Estimated by a model fitted to DFT

monoclinic HfO<sub>2</sub>, Nb–C defect pair (Nb<sub>Hf</sub>–C<sub>i</sub>) / ML-predicted HSE06 / pairing energy (positive = bound) for (Nb<sub>Hf</sub>–C<sub>i</sub>) (q = +5) from Nb<sub>Hf</sub> (q = +1) + C<sub>i</sub> (q = +4): -0.63 eV